Neural-network predictions (not first-principles results).

RaCuBrO6 (space group P312) was studied in ML-DFT (r2SCAN), where its formation energy equals -0.83 eV per atom.
K2HfCdGaF11 (space group Fm-3m) was studied in ML-DFT (r2SCAN), where its hole effective mass equals 6.3 mₑ.